At the ML-DFT (r2SCAN) level, Au2IrPtSc3Ge2 in Amm2, No. 38 shows a Poisson ratio (ν) of 0.323. According to ML-DFT (r2SCAN), GaPd2Y2 in Immm, No. 71 has a R_min at the reflectivity dip of 32.8 %. According to ML-DFT (r2SCAN), GdInO2 in C2/m has a volume of 18.3 Å³/atom. According to ML-r²SCAN+rVV10, C2F10Br2N2Pt in P-6, No. 174 has an in-plane (ab) electron effective mass of 17.5 m0. According to ML-DFT (r2SCAN), ZnW4Ti2Sb in P4/mmm, No. 123 has a volume of 16.2 Å³/atom. At the ML-DFT (r2SCAN) level, ordered Ba0.75Sr0.25Cu in P4/mmm, No. 123 shows an imaginary dielectric function ε_2 (interband only) at 5 eV of 3.54. According to ML-DFT (r2SCAN), In2B17 in R-3m, No. 166 has an absorptive part ε_2 of the complex permittivity for 633 nm light of 4.4. According to ML-r²SCAN shifted to the HSE06 gap, NbGdRa2O6 in Pmmn, No. 59 has a direct optical absorption onset E_onset at 1 μm⁻¹ of 4.63 eV. According to ML-hybrid DFT (HSE06), AuScYCl2 in C2/m, No. 12 has an estimated energy gap including spin-orbit interaction of 0.14 eV. According to ML-DFT (r2SCAN), WV2Ta3C in Fd-3m, No. 227 has a density of states at the Fermi energy of 0.63 per eV per atom. According to ML-r²SCAN+rVV10 with HSE06 band edges, P4mm PbTiO3(100) on Cmc21 SnGeSe4(010) has a conduction-band edge of PbTiO3 above that of SnGeSe4 of 1.81 eV. At the ML-DFT (r2SCAN) level, YNaRb2Se3 in Cmcm, No. 63 shows a maximum polar-mode LO frequency ω_LO of 257 1/cm. At the ML-r²SCAN+rVV10 level, KYCd4Se4S2 in C2 shows a Debye velocity of 1.95 km s⁻¹. At the ML-DFT (r2SCAN) level, Pd18CuGaCr2Sc2 in P4mm, No. 99 shows an elastic stiffness constant C13 of 146 GPa. At the ML-DFT (r2SCAN) level, O5Te7 in I4mm, No. 107 shows a CIELAB lightness of 65.2. At the ML-DFT (r2SCAN) level, Tl4O9Al2 in P21/c, No. 14 (evaluated at temperature T = 300 K) shows a Γ_4ph as a percentage of Γ_total for heat-carrying phonons of 13.7. According to ML-DFT (r2SCAN), Zr2Ni15Ge4Sb4Pd15 in P4/mmm has a lowest free-carrier plasma energy of 1.72 eV. According to ML-DFT (r2SCAN), Hf2Li6O7 in P-1, No. 2 has an electron density-of-states effective mass of 1.23 m0. According to ML-DFT (r2SCAN), VFe3Co4 in Im-3m has an unsigned degree of spin polarisation at E_F of 41.9 %. At the ML-DFT (r2SCAN) level, Co0.53Fe0.22Mo0.19Si0.06 metallic glass (remark: a learned potential made the glass) shows an average coordination number of 12.7. At the ML-r²SCAN+rVV10 level, an ordered CdAs1.5P0.5(001) slab in C2, No. 5 (from the bulk band edges) shows an EA of 4.01 eV. At the ML-DFT (r2SCAN) level, Al5RhSc6 in Cmmm, No. 65 shows a mean interband ε″ (800–2500 nm) of 33.4. At the ML-DFT (r2SCAN) level, Bi5Ta2O12 in C2/m shows an elastic stiffness constant C66 of 38.0 GPa. At the ML-r²SCAN+U level, ordered Zn0.25Cd0.75F2 in C222, No. 21 shows a B/G of 3.61.